Machine-learning estimates, not calculations

baddeleyite-type HfO2, defect pair of a S dopant on an O site and C in an interstitial position / ML-HSE06 (remark: shallow levels aren't counted) / transition level (6+/8+) above Ev: 0.77 eV
4H-SiC [P63mc], La–vacancy pair moving on the Si sublattice, q=0 / ML-predicted HSE06 / migration barrier: 5.29 eV
Al2O3 [R-3c], Mn migration by the interstitial mechanism, corundum, charge +2 / ML-HSE06 / migration barrier: 3.35 eV
monoclinic ZrO2, defect pair of a C dopant on a Zr site and a W dopant on a Zr site / estimated HSE06 / pair binding energy ((C_Zr–W_Zr) (q = -4) from C_Zr (q = -4) + W_Zr (q = 0), > 0 is attractive): 0.88 eV
beta-Si3N4, defect pair of a Br dopant on a N site and a Ti dopant on a Si site / surrogate HSE06 / pair binding energy ((Br_N–Ti_Si) (q = -2) from Br_N (q = 0) + Ti_Si (q = -2), > 0 is attractive): 1.17 eV
α-quartz SiO2 [P3221], Br interstitial migration, q=+1 / ML-r2SCAN / migration barrier: 0.63 eV
AlN, defect pair of a Cd dopant on an Al site and a La dopant on an Al site / estimated HSE06 / pair binding energy (neutral defects, > 0 is attractive): 0.33 eV
Cu2O [Pn-3m], Pd migration by the interstitial mechanism, cuprite, charge +1 / ML-predicted r2SCAN / migration barrier: 0.56 eV
GaN, defect pair of Cl in an interstitial position and O in an interstitial position / ML-estimated HSE06 / pair binding energy (neutral defects, > 0 is attractive): 0.97 eV
rutile GeO2, defect pair of an Y dopant on a Ge site and Na in an interstitial position / ML-predicted HSE06 / pair binding energy (EF at the CBM, > 0 is attractive): 0.53 eV
HfZrO4 [Pc], defect pair of a vacant Hf site and Mn in an interstitial position, modeled as an ordered alloy / ML-predicted HSE06 / pair binding energy ((Va_Hf–Mn_i) (q = -4) from Va_Hf (q = -4) + Mn_i (q = 0), > 0 is attractive): 1.42 eV
GaAs, defect pair of a Mg dopant on a Ga site and a Sc dopant on a Ga site / ML-estimated HSE06 / pair binding energy ((Mg_Ga–Sc_Ga) (q = -1) from Mg_Ga (q = -1) + Sc_Ga (q = 0), > 0 is attractive): 0 eV
hexagonal BN, defect pair of an Al dopant on a B site and a Mn dopant on a B site / estimated HSE06 / pair binding energy ((Al_B–Mn_B) (q = 0) from Al_B (q = 0) + Mn_B (q = 0), > 0 is attractive): 0.41 eV
Ga2O3 [C2/m], As migration by the interstitial mechanism, β-phase, charge +1 / ML-estimated r2SCAN / migration barrier: 0.48 eV
diamond cubic Si [Fd-3m], Zn on Si's site next to interstitial Mn / ML-estimated HSE06 (remark: shallow levels aren't counted) / acceptor level (1−/0) below Ec: 0.01 eV
CuAu-type InGaAs2, defect pair of a Ca dopant on an In site and a Li dopant on a Ga site, modeled as an ordered alloy / ML-HSE06 / pair binding energy (neutral defects, > 0 is attractive): 0.29 eV